# Learned estimates of DFT results for known or invented materials (not simulated directly)

ML-r2SCAN+rVV10 gives amorphous Hf0.67Al0.33O1.16N0.45 (remark: a learned potential made the glass) a density (d) of 8.13 g/cm^3.
ML-r2SCAN+rVV10 gives Ti90Y10 glass (remark: a learned potential made the glass) a density (d) of 4.64 g/cm^3.
ML-r2SCAN+rVV10 predicts that amorphous Si0.74Al0.17Y0.09O1.73N0.09 (remark: a learned potential made the glass) has a density (d) of 2.66 g/cm^3.
ML-r2SCAN+rVV10 gives amorphous Si0.87B0.13O0.83N0.74 (remark: a learned potential made the glass) a density (d) of 2.58 g/cm^3.